Approximate values: calculated results with some random noise added.

For a system consisting of P63/mmc La(0001) on P-3m1 Ta2C(01-11), the approximate r²SCAN+rVV10 separation work is 1.92 J/m2.
For a system consisting of Ta (110) bonded to S-terminated Ti₂SC (0001), the approximate r²SCAN+rVV10 ideal work of separation (W_sep) is 3.94 J/m2.
For Be (0001) bonded to MoSi₂ (110), we find the approximate r²SCAN+rVV10 ideal work of separation (W_sep) to be 2.8 J/m2.
Note that the approximate r²SCAN+rVV10 ideal work of separation (W_sep) for Pt (001) bonded to IrO₂ (101) is 2.48 J/m2.
Within approximate r²SCAN+rVV10, the separation work for VN (100)/LaOF (001) (remark: this method failed a lab check: work of separation) comes to about 0.71 J/m2.
At the approximate r²SCAN+rVV10 level, the separation work for TmTl (100)/VN (100) is 2.97 J/m2.
In the approximate r²SCAN+rVV10 description of cubic LaAlO₃ (110)/InAs (110), the separation work is 0.55 J/m2.
For Sr₃SiO₅ (101)/InN (0001)A, the approximate r²SCAN+rVV10 separation work is 2.0 J/m2.
With the approximate r²SCAN+rVV10 functional, the separation work for I4/mmm WSi2(110) on P21/c BaO2H2(10-1) (remark: this method failed a lab check: work of separation) works out to 1.19 J/m2.
This section concerns Ta (110)/CdGeAs₂ (110) (remark: this method failed a lab check: work of separation), whose separation work in approximate r²SCAN+rVV10 is about 3.55 J/m2.
In approximate r²SCAN+rVV10, the ideal work of separation (W_sep) associated with Ir (111) bonded to Ta₃N₅ (110) (remark: this method failed its lab check) is 2.0 J/m2.
Approximate r²SCAN+rVV10 puts the separation work for Pm-3m Ti3AlC(100) on P63/m Si3N4(10-10) (remark: this method failed a lab check: work of separation) at 3.44 J/m2.
Checked the approximate r²SCAN+rVV10 separation work for KErS₂ (0001)/Ag₃AsS₄ (010) and got 0.44 J/m2.
With the approximate r²SCAN+rVV10 functional, the separation work for R3m RbIO3(11-20) on P4mm BaTiO3(110) works out to about 0.7 J/m2.
The approximate r²SCAN+rVV10 data give the separation work for P21/m MoTe2(001) on P6/mmm SrPd5(10-10) as 1.31 J/m2.
Density functional theory with approximate r²SCAN+rVV10 puts the separation work for hexagonal La (0001)/Ti₂AlC (0001) at 2.65 J/m2.
